# ML estimates for materials that may not exist (not calculations)

| Crystal | Space group | System | Theory | Remark | Result |
|---|---|---|---|---|---|
| melt-quenched amorphous AlHfYTiOx (Al:Hf:Y:Ti = 46:26:18:10) | - | - | ML-r²SCAN | a learned potential made the glass | zero-frequency dielectric constant 15.0 |
| ZnBeGe2N4 | I-4 | Be migration by the interstitial mechanism, charge: 2, path: the easiest | ML-HSE06 on a learned potential's paths | - | activation barrier for hopping 1.33 eV |
| monoclinic Bi2(C2H2O4)(C2O4) | No. 14 | - | ML-r2SCAN+rVV10 | - | heat of formation -1.11 eV per atom |
| Ag (111)/single-layer WSe2 contact | - | - | ML-r2SCAN+rVV10 | - | work of adhesion W_adh for rigid separation 0.64 J/m² |
| cubic ScZrFe4 | No. 216 | neutral missing iron atom, iron chemical potential at its upper limit | ML-r²SCAN | - | formation energy 2.58 eV |
| VSe2/single-layer α-In2Se3 (tetrahedral In down) contact | - | - | ML-r2SCAN+rVV10 with HSE06 band edges | this method failed a lab check | electron barrier height 1.12 eV |
| rhombohedral Ni4Zn | No. 166 | (01-12)-oriented surface | an ML model of the study of adsorption in HSE06 (starting from r2SCAN's structures) | - | E_ads(O) from HSE06 0.18 eV |
| melt-quenched amorphous Ge–Sb–Te (35 at.% Ge, 5 at.% Sb and 60 at.% Te) | - | - | ML-r2SCAN+rVV10 | a learned potential made the glass | formation energy 0.06 eV per atom |
| monoclinic Li4Ga4Te3Se2S3 | No. 5 | - | ML-r2SCAN, averaged at 300 K, over all directions | - | mean hole effective mass m_h* 0.88 m_0 |
| orthorhombic Cr2ZnGe | No. 63 | (001)-oriented surface | ML-r2SCAN+rVV10 | - | surface energy γ 1.50 J/m² |
| cubic ScN (100)/tetragonal Cu2ZnSiTe4 (001) | - | - | ML-r2SCAN+rVV10 with HSE06 band edges | - | valence band step from the substrate to the film -0.34 eV |
| orthorhombic Tb3ReO7 | No. 38 | hydrogen at an interstitial site | ML-r2SCAN with HSE06 band edges | further charges may be stable; 4f levels left out | trap level E_t − E_v (+1/0) 1.35 eV |